Neural-network predictions for real and hypothetical materials.

Q: What does ML-DFT-r2SCAN give for PdGe₃Te₄ (space group #6)?
A: The average linear thermal expansivity at T = 300 K is 15.5 10⁻⁶/K.

Q: What does ML-DFT-r2SCAN give for yttrium cobalt aluminum sulfide (Y₃CoAlS₇) (space group #173)?
A: The average linear thermal expansivity at T = 300 K is 11.0 10⁻⁶/K.

Q: What does ML-r2SCAN, quasi-harmonic to first order give for NiGa2 (space group I4/mmm)?
A: The average linear CTE at 300 K (r2SCAN) is 15.2 10⁻⁶/K.

Q: What does ML-r2SCAN, quasi-harmonic to first order give for praseodymium nickel phosphide (Pr₂Ni₇P₄) (space group #31)?
A: The average linear CTE at 300 K (r2SCAN) is 11.8 10⁻⁶/K.

Task: estimate the ML-r2SCAN, quasi-harmonic to first order result for the V-Os-Ir-Zn compound VOsIrZn (space group #129).
Answer: average linear CTE at 300 K (r2SCAN) 7.5 10⁻⁶/K

Q: What does ML-r2SCAN, quasi-harmonic to first order give for Mn₂Ge₄Se₃O₉ (space group #136)?
A: The average linear CTE at 300 K (r2SCAN) is 6.1 10⁻⁶/K.

Task: estimate the ML-r2SCAN, quasi-harmonic to first order result for Nb3Co (space group Pm-3n).
Answer: average linear CTE at 300 K (r2SCAN) 6.5 10⁻⁶/K

Task: estimate the ML-r2SCAN, quasi-harmonic to first order result for SZrAl₂ (space group #99).
Answer: average linear CTE at 300 K (r2SCAN) 10.9 10⁻⁶/K

Task: estimate the ML-r2SCAN, quasi-harmonic to first order result for Al₂Si₂O₇ (space group #15).
Answer: average linear CTE at 300 K (r2SCAN) 2.0 10⁻⁶/K

Task: estimate the ML-DFT-r2SCAN result for the Ti-Al-Ga compound Ti₃Al₅Ga₂ (space group #14).
Answer: average linear thermal expansivity at T = 300 K 11.3 10⁻⁶/K

Task: estimate the ML-r2SCAN, quasi-harmonic to first order result for calcium scandium aluminum oxide (CaScAl₃O₇) (space group #35).
Answer: average linear CTE at 300 K (r2SCAN) 6.4 10⁻⁶/K

Task: estimate the ML-r2SCAN, quasi-harmonic to first order result for lanthanum aluminum oxide (La₄Al₆O₁₃) (space group #217).
Answer: average linear CTE at 300 K (r2SCAN) 3.4 10⁻⁶/K

Q: What does ML-r2SCAN, quasi-harmonic to first order give for magnesium gold phosphide (MgAuP) (space group #62)?
A: The average linear CTE at 300 K (r2SCAN) is 17.8 10⁻⁶/K.

Q: What does ML-DFT-r2SCAN give for barium strontium calcium germanide (Ba₅Sr₃Ca₂Ge₅) (space group #115)?
A: The average linear thermal expansivity at T = 300 K is 16.0 10⁻⁶/K.

Q: What does ML-r2SCAN+rVV10 give for ordered CdTe₀.₂₅Se₀.₇₅ (space group #160)?
A: The average linear thermal expansivity at T = 300 K is 3.8 10⁻⁶/K.

Task: estimate the ML-r2SCAN, quasi-harmonic to first order result for the Sr-Bi compound Sr₇Bi₄ (space group #12).
Answer: average linear CTE at 300 K (r2SCAN) 17.8 10⁻⁶/K

Task: estimate the ML-r2SCAN, quasi-harmonic to first order result for the V-Ni compound V₈Ni (space group #139).
Answer: average linear CTE at 300 K (r2SCAN) 7.9 10⁻⁶/K

Q: What does ML-DFT-r2SCAN give for nickel palladium platinum germanide (NiPdPtGe) (space group #69)?
A: The average linear thermal expansivity at T = 300 K is 12.6 10⁻⁶/K.

Q: What does ML-DFT-r2SCAN give for Pt8Rh4B (space group Fd-3m)?
A: The average linear thermal expansivity at T = 300 K is 9.1 10⁻⁶/K.

Q: What does ML-r2SCAN, quasi-harmonic to first order give for C₂H₈N₂ (space group #14)?
A: The average linear CTE at 300 K (r2SCAN) is 26.6 10⁻⁶/K.

Q: What does ML-DFT-r2SCAN give for copper cadmium boride (CuCd₂B₂) (space group #139)?
A: The average linear thermal expansivity at T = 300 K is 16.0 10⁻⁶/K.

Task: estimate the ML-r2SCAN, quasi-harmonic to first order result for manganese aluminum zirconium oxide (MnAlZrO₅) (space group #55).
Answer: average linear CTE at 300 K (r2SCAN) 5.9 10⁻⁶/K

Q: What does ML-DFT-r2SCAN give for Mg2Cd3S3O2 (space group P-43m)?
A: The average linear thermal expansivity at T = 300 K is 4.1 10⁻⁶/K.

Q: What does ML-r2SCAN+U give for calcium molybdenum oxide (Ca₆MoO₈) (space group #139)?
A: The average linear thermal expansivity at T = 300 K is 10.6 10⁻⁶/K.